Crystal	Symmetry	Method	Density of states at the Fermi energy [per eV per atom]
MgCo2Ga2	P4/mbm	ML-r2SCAN	0.260
nickel scandium telluride NiSc2Te4	P2/m	ML-r2SCAN+rVV10	0.234
Mn5Co24 intermetallic	I-43m	ML-r2SCAN	0.81
MoNi4Ag intermetallic	F-43m	ML-r2SCAN	0.82